Surrogate-model predictions

| formula | symmetry | case | theory | remark | result |
|---|---|---|---|---|---|
| 4H-silicon carbide | - | La hopping between interstitial positions, q=+1 | estimated DFT-HSE06 | - | migration barrier 2.44 eV |
| beta-silicon nitride | - | N-site Se adjacent to N-site P | ML-DFT-HSE06 | shallow levels aren't counted | trap level Et − Ev (1+/1-) 4.42 eV |
| diamond cubic silicon | Fd-3m, #227 | Cl interstitial defect adjacent to substitutional Zn | estimated DFT-HSE06 | - | E_bind for Zn(Si)′ + Cl(i)^{•} → (Zn(Si)–Cl(i))^{×} (positive = bound) 1.36 eV |
| monoclinic zirconia | P21/c, #14 | Zr-site W adjacent to Zr-site K | surrogate DFT-HSE06 | - | E_bind for K(Zr)′′′ + W(Zr)^{••} → (K(Zr)–W(Zr))′ (positive = bound) 1.67 eV |
| monoclinic gallium oxide | - | Ni interstitial defect adjacent to Ga-site B | surrogate DFT-HSE06 | - | E_bind for B(Ga)^{×} + Ni(i)^{••} → (B(Ga)–Ni(i))^{••} (positive = bound) 0.82 eV |
| HfO2 | Pca21 | P on O's site next to W on Hf's site | ML-DFT-HSE06 | - | E_bind for P(O)^{•••••} + W(Hf)^{••} → (P(O)–W(Hf))^{•••••••} (positive = bound) -0.89 eV |
| w-aluminum nitride | - | interstitial N adjacent to N-site Se | surrogate DFT-HSE06 | - | E_bind for Se(N)^{•} + N(i)^{••} → (Se(N)–N(i))^{•••} (positive = bound) -0.7 eV |
| α-quartz silica | - | N interstitial defect adjacent to Si-site Fe | surrogate DFT-HSE06 | - | E_bind for Fe(Si)′ + N(i)^{•} → (Fe(Si)–N(i))^{×} (positive = bound) 2.05 eV |